All results below come from a machine-learned surrogate that estimates what the named method would give; none is a calculation or measurement. Some random noise has been added.

Our ML-predicted HSE06 hybrid DFT estimate of the sequential binding energy (energy with which the preformed neutral cluster holds one further neutral interstitial) for interstitial vanadium trapped by a vacant site bordered by three C in substitutional positions in diamond cubic Si (Fd-3m) is 3.9 eV.
The short answer is that the ML-predicted HSE06 hybrid DFT trapping energy (energy released when the neutral cluster binds one more neutral interstitial) for the Hf interstitial held at the vacancy-dopant cluster SeV in Ge is about 3.23 eV.
Next is a cluster of one Bi and two B substituted next to a vacancy in diamond-cubic Ge (Fd-3m) (remark: all defects neutral), where ML-predicted HSE06 hybrid DFT puts the total vacancy-dopant binding energy at 2.3 eV.
At the ML-predicted HSE06 hybrid DFT level, the binding energy (positive if they attract) (between neutral defects) for a Cd atom occupying a Si lattice site complexed with Zr at an interstitial site in zinc-blende Si$_{0.5}$Ge$_{0.5}$ (an ordered alloy) is 2.4 eV.
The predicted binding energy (positive if they attract) (between neutral defects) for N replacing Si neighboring a F interstitial defect in zinc blende Si0.5Ge0.5 (an ordered alloy), using ML-predicted HSE06 hybrid DFT, is 1.8 eV.
With the ML-predicted HSE06 hybrid DFT functional, the E_bind (neutral defects, energy cost of separating the pair) for Li on Si's site next to interstitial W in zinc-blende SiGe (F-43m, an ordered alloy) works out to about 2.0 eV.
Applied to a vacancy with one Mg and three Se on neighbouring lattice sites in Ge, ML-predicted HSE06 hybrid DFT gives the total association energy (energy released when the vacancy and all dopants come together, all species neutral) as 7.92 eV.
As for Pd at a substitutional site paired with H at a substitutional site in α-germanium, the complex binding energy (energy released on pairing) for neutral pair from neutral constituents with ML-predicted HSE06 hybrid DFT comes out at 1.4 eV.
At the ML-predicted HSE06 hybrid DFT level, the binding energy of the complex (energy cost of separating the pair) for neutral pair from neutral constituents for the Bi–C complex (Bi_Ge–C_i) in α-Ge is 0.41 eV.
The ML-predicted HSE06 hybrid DFT prediction for the trapping energy (energy released when the neutral cluster binds one more neutral interstitial) of an extra Ni atom between lattice sites added to the dopant-decorated vacancy Al3V in diamond-cubic germanium is 2.14 eV.
Within the ML-predicted HSE06 hybrid DFT approximation, the association energy (isolated defects minus complex) for neutral defects for a substitutional tantalum dopant neighboring a substitutional vanadium dopant in Ge takes the value 1.33 eV.
Estimated complex binding energy for neutral defects (isolated defects minus complex) for F on Si's site next to interstitial Mn in zinc-blende SiGe (F-43m, an ordered alloy) (ML-predicted HSE06 hybrid DFT): 2.20 eV.
At the ML-predicted HSE06 hybrid DFT level, the association energy for neutral pair from neutral constituents (positive means attraction) for the Cl_Si-Na_i complex in Si is 1.9 eV.
In this work, the total complex binding energy (summed formation energies of the neutral constituents minus that of the neutral cluster) for a vacancy with two As and one B on neighbouring lattice sites in diamond cubic Si (Fd-3m) at the ML-predicted HSE06 hybrid DFT level is 4.04 eV.
For the incremental interstitial binding energy of Hf at an interstitial site bound to a complex of one vacancy and three Sn on adjoining lattice sites in diamond-cubic Ge (#227) (remark: all defects neutral), ML-predicted HSE06 hybrid DFT yields about 2.1 eV.
For a pair made of a Cr-for-Si substitution and a Ni-for-Ge substitution in zinc-blende Si0.5Ge0.5 (an ordered alloy), the binding energy (positive if they attract) (between neutral defects) expected from ML-predicted HSE06 hybrid DFT is about 0.67 eV.
Based on ML-predicted HSE06 hybrid DFT, the total complex binding energy (summed formation energies of the neutral constituents minus that of the neutral cluster) for the dopant-decorated vacancy SBV in silicon is estimated at 3.48 eV.
